Estimated by a model fitted to DFT

formula & functional & remark & W$_{sep}$ [J/m2] \\
\hline
HfB$_2$(11-20) (P6/mmm)/Fe(100) (Im-3m) & ML-r2SCAN+rVV10 & - & 4.53 \\
Pt$_5$Se$_4$(001) (P2$_1$/c)/ZrTe(11-20) (P-6m2) & ML-r2SCAN+rVV10 & - & 1.52 \\
Pnma CoB(210) on Fddd TiSi2(111) & ML-r2SCAN+rVV10 & - & 2.75 \\
ErMg(100) (Pm-3m)/Pt(110) (Fm-3m) & ML-r2SCAN+rVV10 & - & 5.49 \\
LaGa$_2$(10-11) (P6/mmm)/Ac(111) (Fm-3m) & ML-r2SCAN+rVV10 & - & 1.75 \\
GeTe(100) (Fm-3m)/BaAgP(10-10) (P6$_3$/mmc) & ML-r2SCAN+rVV10 & - & 0.72 \\
Au(100) (Fm-3m)/V$_6$Si$_5$(110) (Ibam) & ML-r2SCAN+rVV10 & - & 2.95 \\
P63mc InN(0001)A on P-62m CaAgP(0001) & ML-r2SCAN+rVV10 & - & 2.04 \\
NbRuSb(110) (F-43m)/Li$_3$NbO$_4$(110) (I-43m) & ML-r2SCAN+rVV10 & - & 0.91 \\
R-3m Sr2NBr(0001) on Pnnm FeAs2(010) & ML-r2SCAN+rVV10 & - & 0.39 \\
Ta$_5$N$_6$(0001) (P6$_3$/mcm)/YZn(110) (Pm-3m) & ML-r2SCAN+rVV10 & - & 2.44 \\
Fm-3m Cu(111) on Fm-3m Na2O(111) & ML-r2SCAN+rVV10 & this method failed a lab check: work of separation & 0.57 \\